Crystal	Symmetry	Case	Method	Percent 4-phonon contribution to τ⁻¹ of heat-carrying phonons
BaCaTeSe	R3m	at 300 K	ML-r2SCAN+rVV10	9.1
BaYMgNbO6	No. 1	T = 300 K	ML-r²SCAN	8.0